Estimated by a model fitted to DFT

{"compound": "fluorite CeO₂", "system": "(I_O + Sc_Ce) complex", "method": "estimated HSE06 hybrid DFT", "remark": "shallow levels aren't counted", "(+4/+2) defect level above the top of the valence band [eV]": 0.7}
{"compound": "beta-Ga₂O₃", "space_group": "C2/m", "system": "(Se_O + Cuᵢ) complex", "method": "estimated HSE06 hybrid DFT", "remark": "shallow levels aren't counted", "(+2/+1) defect level above the top of the valence band [eV]": 1.9}
{"compound": "α-quartz SiO₂", "space_group": "P3₂21", "system": "(Ba_Si + F_O) complex", "method": "ML-HSE06 hybrid DFT", "association energy ((Ba_Si-F_O)⁰ from Ba_Si⁻¹ + F_O⁺¹, > 0 is attractive) [eV]": 3.51}
{"compound": "zincblende Si₀.₅Ge₀.₅", "system": "(Ga_Si + Sn_Si) complex, long-range-ordered alloy", "method": "ML-estimated HSE06 hybrid DFT", "association energy (neutral pair from neutral constituents, > 0 is attractive) [eV]": -0.02}
{"compound": "tetragonal SrTiO₃", "system": "(As_O + N_O) complex", "method": "ML-estimated HSE06 hybrid DFT", "association energy ((As_O-N_O)⁺⁸ from As_O⁺⁵ + N_O⁺³, > 0 is attractive) [eV]": 0.44}
{"compound": "sphalerite (ZnS)", "system": "(N_S + Si_S) complex", "method": "surrogate HSE06 hybrid DFT", "remark": "shallow levels aren't counted", "(+1/−1) defect level above the top of the valence band [eV]": 1.12}
{"compound": "zircon (ZrSiO₄)", "system": "(Ag_Si + Al_Zr) complex", "method": "estimated HSE06 hybrid DFT", "remark": "shallow levels aren't counted", "(+1/0) defect level above the top of the valence band [eV]": 0.4}
{"compound": "cubic Sc₂O₃", "system": "(As_O + C_O) complex", "method": "estimated HSE06 hybrid DFT", "association energy ((As_O-C_O)⁺⁷ from As_O⁺¹ + C_O⁺⁶, > 0 is attractive) [eV]": 0.28}